formula	functional	remark	volumetric mass density [g/cm3]
non-crystalline Ge39Se33W28	ML-r2SCAN+rVV10	a learned potential made the glass	8.05
non-crystalline ZnO-In2O3-Al2O3 (molar ratio 89.5:8.3:2.2)	ML-r2SCAN+rVV10	a learned potential made the glass	5.70
non-crystalline In0.9Hf0.1O0.93N0.42	ML-r2SCAN+rVV10	a learned potential made the glass	7.19
non-crystalline Zr40Mg37Se19As4	ML-r2SCAN+rVV10	a learned potential made the glass	4.49
amorphous Ge27As31Se37S5	ML-r2SCAN+rVV10	a learned potential made the glass	4.45
non-crystalline Ga2O3-ZnO (molar ratio 49.3:50.7)	ML-r2SCAN+rVV10	a learned potential made the glass	5.27
amorphous Si53Ca18Al18Ge11 oxide	ML-r2SCAN+rVV10	a learned potential made the glass	2.75
amorphous Hf85Sr9Y6 oxide	ML-r2SCAN+rVV10	a learned potential made the glass	8.75
a-Fe65Ni24Zr11	ML-r²SCAN	a learned potential made the glass	7.82
amorphous Sc79B21	ML-r²SCAN	a learned potential made the glass	3.09
non-crystalline Ge52S31Te17	ML-r2SCAN+rVV10	a learned potential made the glass	4.45
non-crystalline Al2O3-SiO2-MgO (molar ratio 28.2:51.3:20.5)	ML-r2SCAN+rVV10	a learned potential made the glass	2.75
non-crystalline SiO2-MgO (molar ratio 72:28)	ML-r2SCAN+rVV10	a learned potential made the glass	2.47
non-crystalline SrO-MgO-ZrO2-SiO2 (molar ratio 47:41:6:6)	ML-r2SCAN+rVV10	a learned potential made the glass	3.95
non-crystalline SiO2-Y2O3-HfO2-La2O3 (molar ratio 64.2:18.5:12.3:4.9)	ML-r2SCAN+rVV10	a learned potential made the glass	4.34
a-Ni59Ti21Ta20	ML-r²SCAN	a learned potential made the glass	10.15
amorphous Si36Ga30As17Ge17 oxide	ML-r2SCAN+rVV10	a learned potential made the glass	3.42
amorphous Cu58Hf23Si19 oxide	ML-r2SCAN+rVV10	a learned potential made the glass	6.09
non-crystalline SnO2-HfO2-In2O3 (molar ratio 69.1:27.8:3.1)	ML-r2SCAN+rVV10	a learned potential made the glass	7.35
non-crystalline SiO2-Nb2O5-Bi2O3-La2O3 (molar ratio 65.8:14.8:12.1:7.4)	ML-r2SCAN+rVV10	a learned potential made the glass	4.43
amorphous Y43Se38P19 oxide	ML-r2SCAN+rVV10	a learned potential made the glass	4.34
non-crystalline Si61B27Al12	ML-r²SCAN	a learned potential made the glass	3.82
amorphous Sb53Ge30Se17	ML-r2SCAN+rVV10	a learned potential made the glass	5.70
a-Fe82Ni9Sr9	ML-r²SCAN	a learned potential made the glass	6.82
non-crystalline In2O3-MgO-WO3 (molar ratio 30.7:52.3:17)	ML-r2SCAN+rVV10	a learned potential made the glass	5.90
non-crystalline ZnO-K2O-GeO2-SnO2 (molar ratio 47.7:16.3:27.9:8.1)	ML-r2SCAN+rVV10	a learned potential made the glass	4.40
non-crystalline La2O3-Bi2O3-Al2O3 (30 mol% Bi2O3 and 9 mol% Al2O3, balance La2O3)	ML-r2SCAN+rVV10	a learned potential made the glass	6.70
non-crystalline Al0.29Hf0.27Y0.24Si0.2O1.2N0.36	ML-r2SCAN+rVV10	a learned potential made the glass	5.56
non-crystalline Te78Al12La10	ML-r2SCAN+rVV10	a learned potential made the glass	5.41
non-crystalline Ge71S22As7	ML-r2SCAN+rVV10	a learned potential made the glass	4.58
amorphous Si44B40Te16 oxide	ML-r2SCAN+rVV10	a learned potential made the glass	2.79
amorphous Si71Ca29 oxynitride with 47% N	ML-r2SCAN+rVV10	a learned potential made the glass	2.84